Surrogate-model predictions

formula & symmetry & case & theory & result \\
\hline
monoclinic HfO2 & - & Cd_Hf–Zr_Hf & ML-HSE06 & binding energy (positive if they attract) (Cd_Hf(-2) + Zr_Hf(0) → Cd_Hf–Zr_Hf(-2)) 0.07 eV \\
diamond cubic Si & #227 & substitutional tin adjacent to a vanadium interstitial defect & estimated HSE06 & binding energy (positive if they attract) (Sn_Si(0) + vanadium_i(0) → Sn_Si–vanadium_i(0)) 0.12 eV \\
4H-SiC & - & As_Si–Sn_C & ML-HSE06 & binding energy (positive if they attract) (As_Si(+1) + Sn_C(+1) → As_Si–Sn_C(+2)) -0.27 eV \\
sapphire (Al2O3) & - & Li_Al–N_O & ML-HSE06 & binding energy (positive if they attract) (Li_Al(0) + N_O(+2) → Li_Al–N_O(+2)) 3.73 eV \\